Surrogate-model predictions

According to surrogate r2SCAN+rVV10, MoSe₂(0001) [P6₃/mmc] with an OsSb₂(010) [Pnnm] overlayer has a work of separation W_sep of 0.34 J/m².
According to surrogate r2SCAN+rVV10, F-43m BN(100) on R-3m NaN3(01-12) has a work of separation W_sep of 1.21 J/m².
At the surrogate r2SCAN+rVV10 level, P63/mmc Pm(0001) on Fm-3m Pd(111) shows a work of separation W_sep of 4.36 J/m².
According to surrogate r2SCAN+rVV10, LiTl(110) [Pm3̄m] with a MnGa(001) [P4/mmm] overlayer has a work of separation W_sep of 2.14 J/m².
At the surrogate r2SCAN+rVV10 level, Sr(0001) [P6₃/mmc] with an AuSn(101̄0) [P6₃/mmc] overlayer shows a work of separation W_sep of 1.85 J/m².
At the surrogate r2SCAN+rVV10 level, Pm-3m PdCu3(111) on P63/mmc Hf2S(0001) shows a work of separation W_sep of 4.18 J/m².
According to surrogate r2SCAN+rVV10, CuAu(101) on Pd2Si(10−11) (Fe2P structure) (remark: this method has passed no lab check, and failed one on pairs that react) has a work of separation W_sep of 2.37 J/m².
At the surrogate r2SCAN+rVV10 level, Ta₂C(011̄1) [P3̄m1] with a TbAs(100) [Fm3̄m] overlayer shows a work of separation W_sep of 2.11 J/m².